Surrogate-model predictions for real and hypothetical materials (not simulated directly).

[ML-DFT-r2SCAN] Ti4Mn3Ni4Te3S11 (Pmm2), (001) surface: surface energy = 0.1 J/m^2
[ML-r2SCAN with hybrid band edges] a-Ca₀.₇Ga₀.₃O₀.₉₉N₀.₁₁/4H-SiC (remark: a learned potential made the glass; this method failed a lab check): conduction-edge offset (insulator relative to the semiconductor) = -0.7 eV